Properties predicted by machine learning for real and hypothetical materials (not calculations)

ML-r2SCAN meta-GGA run on HfIr3 on BAs(110) finished: areal energy density of the interface = 1.18 J/m2
ML-r2SCAN meta-GGA run on AlTi₂ in I4/mcm, (112) face finished: surface energy σ = 1.91 J/m2
ML-r2SCAN+rVV10 run on WSi₂N₄ monolayer on an Ag (110) electrode finished: W_ad (unrelaxed) = 0.43 J/m2
ML-HSE06 hybrid DFT run on ordered Mg₀.₇₅Zn₀.₂₅TlF₃ in P1̄ finished: estimated energy band gap = 5.03 eV
ML-r2SCANh run on GaSm₄SbS₉ in Aea2 finished: static k value = 17.5
ML-r2SCAN+rVV10 with HSE06 band edges run on CaHCl (001) (P4/nmm)/Si (110) (Fd3̄m) heterostructure finished: valence band offset (CaHCl relative to Si) = -2.00 eV
ML-r2SCAN and r2SCAN+rVV10 run on ZnCdS2 in P-4m2 finished: electronic contribution to the dielectric constant = 5.52
ML-r2SCAN meta-GGA run on Ni₁₂FeCr₃ in P4/mmm finished: unscreened plasma frequency = 3.44 eV
ML-r2SCAN with HSE06 band edges run on Ta₂Co on a ZnO (0001̄) substrate (remark: this method failed a lab check) finished: Schottky barrier Φ_n = 0.06 eV
ML-r2SCAN meta-GGA run on RaBON in R3̄c, (101̄1) face finished: ionisation energy = 2.77 eV
ML-r2SCAN+rVV10 run on InMoS₆ in P2₁/m finished: formation energy from the elements = -0.48 eV/atom
ML-r2SCAN+rVV10 run on MoTaRbSe₄ in Pmm2, (100) face finished: ionisation energy = 2.31 eV